Formula & Symmetry & Theory & Electron band mass [m₀] \\
\hline
Be1 Cl10 In3 K4 Rb1 & P312, no. 149 & ML-r2SCAN+rVV10 & 0.98 \\